Surrogate-model predictions

At the ML-HSE level, a pair made of gallium incorporated on the copper sublattice and bromine incorporated on the oxygen sublattice in cuprite (Cu<sub>2</sub>O) (remark: shallow levels aren't counted) shows a transition level ε(+/0) measured from the VBM of 1.15 eV.
At the ML-predicted HSE level, As on N's site next to a vacancy of Al in wurtzite AlN (space group P63mc) (remark: shallow levels aren't counted) shows a transition level ε(3+/2+) measured from the VBM of 1.22 eV.